Formula & Space group & Functional & Remark & Estimated onset above band gap [eV] \\
\hline
orthorhombic Rb$_2$NaAlBi$_2$ & Ibam, no. 72 & ML-r2SCAN+rVV10 shifted to the HSE06 gap & - & 0.176 \\
trigonal CaMg(OH)$_2$F$_2$ & P3m1, no. 156 & ML-r2SCAN+rVV10 shifted to the HSE06 gap & - & 0.074 \\
monoclinic CdBr$_2$Cl & C2/c, no. 15 & ML-r2SCAN+U+rVV10 shifted to the HSE06 gap & - & 0.252 \\
cubic BaRu$_2$H$_6$ & Fd$\bar{3}$m, no. 227 & ML-r2SCAN+rVV10 shifted to the HSE06 gap & - & 0.301 \\
orthorhombic KAgBr$_2$ & C222$_1$, no. 20 & ML-r2SCAN+rVV10 shifted to the HSE06 gap & - & 0.719 \\
KRb2VBr8 (potassium rubidium vanadium bromide) & P-1 & ML-r2SCAN+rVV10 shifted to the HSE06 gap & - & 0.068 \\
monoclinic Cu$_2$VO$_3$(PO$_4$) & Cm, no. 8 & ML-r2SCAN+U shifted to the HSE06 gap & - & 0.081 \\
orthorhombic NH$_4$Sn(HPO$_4$)F & Pnma, no. 62 & ML-r2SCAN+rVV10 shifted to the HSE06 gap & - & 0.170 \\
orthorhombic SrFeS$_2$ & Pnma, no. 62 & ML-r2SCAN+rVV10 shifted to the HSE06 gap & - & 0.094 \\
orthorhombic RbAgMgP$_2$O$_7$ & Cmc2$_1$, no. 36 & ML-r2SCAN shifted to the HSE06 gap & - & 1.080 \\
Nd2Si2O7 & P21/c & ML-r2SCAN shifted to the HSE06 gap & 4f levels left out & 0.357 \\
monoclinic Rb$_2$ZnPH & P2$_1$/m, no. 11 & ML-r2SCAN+rVV10 shifted to the HSE06 gap & - & 0.136 \\
monoclinic Sc$_2$(SeO$_4$)$_3$ & P2$_1$/c, no. 14 & ML-r2SCAN shifted to the HSE06 gap & - & 0.188 \\
triclinic C$_{16}$H$_{28}$CrI$_{10}$O$_{10}$ & P$\bar{1}$, no. 2 & ML-r2SCAN+rVV10 shifted to the HSE06 gap & - & 0.124 \\
trigonal Sc$_4$SiSe$_7$ & P$\bar{3}$m1, no. 164 & ML-r2SCAN+rVV10 shifted to the HSE06 gap & - & 0.513 \\
Rb2HgSe2 & Ibam & ML-r2SCAN+rVV10 shifted to the HSE06 gap & - & 0.134 \\
monoclinic TlY(SeO$_3$)$_2$ & C2/c, no. 15 & ML-r2SCAN shifted to the HSE06 gap & - & 0.147 \\
triclinic Ca$_{16}$Cu$_8$Sb$_8$AsP$_7$ & P$\bar{1}$, no. 2 & ML-r2SCAN+rVV10 shifted to the HSE06 gap & - & 0.398 \\
monoclinic Sb$_3$P$_7$O$_{21}$ & P2/m, no. 10 & ML-r2SCAN+U shifted to the HSE06 gap & - & 0.136 \\
orthorhombic SnGe$_7$Bi$_8$Te$_{20}$ & Ibam, no. 72 & ML-r2SCAN+rVV10 shifted to the HSE06 gap & - & 0.232 \\
monoclinic YGa$_2$Br$_8$ & Cm, no. 8 & ML-r2SCAN+U+rVV10 shifted to the HSE06 gap & - & 0.090 \\
orthorhombic BaLaNaSe$_3$ & Cmcm, no. 63 & ML-r2SCAN+rVV10 shifted to the HSE06 gap & - & 0.425 \\
triclinic Si$_{12}$H$_{12}$F$_{12}$ & P$\bar{1}$, no. 2 & ML-r2SCAN+rVV10 shifted to the HSE06 gap & - & 0.159 \\
Ca3ScCuB3O10 & Cm & ML-r2SCAN+U shifted to the HSE06 gap & - & 0.253 \\